Estimates for ideal, clean interfaces

Formula; Functional; Remark; Work of separation [J/m²]
matlockite-type BaHBr(001)/cubic antiperovskite Ca3PN(110) stack; ML-r2SCAN+rVV10; -; 0.25
R-3m PdCoO2(01-12) on Fm-3m NiO(100); ML-r2SCAN+rVV10; this method failed a lab check: work of separation; 1.95
A15 Nb3Au(100)/cubic YIr2(110) stack; ML-r2SCAN+rVV10; -; 4.8
tetragonal ZnGa2S4(100)/rhombohedral CdCN2(01-12) stack; ML-r2SCAN+rVV10; -; 0.35
cubic Rb2SnCl6(110)/monoclinic Cu2SiS3(010) stack; ML-r2SCAN+rVV10; -; 0.44
rhombohedral PdCoO2(0001)/rhombohedral ZnTiO3(0001) stack; ML-r2SCAN+rVV10; this method failed a lab check: work of separation; 2.63
rhombohedral NiCl2(0001)/cubic Xe(100) stack; ML-r2SCAN+rVV10; -; 0.16
B1 TbTe(100)/rhombohedral Ga3PO7(11-20) stack; ML-r2SCAN+rVV10; this method failed a lab check: work of separation; 1.99
orthorhombic Ru2Si(001)/cubic LaRh2(100) stack; ML-r2SCAN+rVV10; -; 3.54
hexagonal SrAg5(10-10)/cubic CoO(100) stack; ML-r2SCAN+rVV10; this method failed a lab check: work of separation; 0.92
cubic LaPb3(111)/antifluorite Na2Te(111) stack; ML-r2SCAN+rVV10; this method failed a lab check: work of separation; 0.38
hexagonal Zn(0001)/tetragonal TaTe4(100) stack; ML-r2SCAN+rVV10; -; 0.49